Estimates, from a fitted model

Columns: ML-estimated band gap [eV]; ML-estimated thermal conductivity [W/m·K]; ML-estimated Debye temperature [K]; ML-estimated Young's modulus [GPa]; ML-estimated bulk modulus [gigapascals]
KBTe2 | 1.96 1.78 144 20.0 15
CdSe0.37S0.63 | 2.08 5.8 202 47.3 58
CaLa4Hf4O15 | 5.41 1.87 446 214 170
Ag2P4O11 | 4.86 2.00 326 52 49
Tl4Bi2S4.75O0.25 | 1.29 0.409 126 24.9 22
S3SiTl2 | 2.38 0.57 149 23.4 21
In0.97Ga0.1As0.03P0.9 | 1.34 11.5 300 85 68
NaYSe0.04S1.96 | 3.89 3.56 347 77 48
CuGa0.9In0.1S2 | 2.33 4.36 340 93 90
Pr0.1Sb0.9OsSe | 0.57 3.86 308 183 130
AgHgPSe4 | 1.73 0.53 165 40.1 36
Fe(BrO3)3 (space group P63) | 2.42 2.48 268 44.1 34
NdV2ClO9 | 2.96 1.72 326 61 54
Cu6.8SiAg1.2Se6 | 1.25 0.52 221 61 71
Cs2RbDyBr6 | 5.25 0.501 123 17.4 13
Ca0.91Zn0.09O | 6.28 6.5 605 177 120
AsOBr | 3.47 1.82 171 25.9 16
KV2B3S10 | 1.55 1.83 261 33.8 22
KSmS1.25Se0.75 | 3.24 2.52 262 65 43
Li2MgSnSe4 | 2.28 2.99 233 35.2 34
La0.04Er0.96Ni0.96Sb | 0.14 2.93 314 141 100
Ca2As2Zn | 1.49 2.11 326 83 53
C13Cl6I3N6Se6 | 2.64 1.59 155 13.6 10
Tb0.06Lu0.94VO4 | 3.75 7.1 408 147 140
BaTl4Se3 | 1.16 0.57 128 34.7 26
CuNiSnO4 | 2.29 5.7 455 178 160
Zn0.7Mn0.3Ga2Se4 | 2.41 2.30 248 61 47
CsK(SbSe4)2 | 1.73 0.57 148 22.4 16
CsCa0.97Tm0.03Br3 | 6.52 0.67 153 23.3 17
NaP3H4C3O4 | 5.14 2.19 314 24.0 16
ZnC2(SN)2 | 4.17 2.46 224 22.5 14
La0.08Bi0.92TeBr | 0.64 0.57 136 28.5 23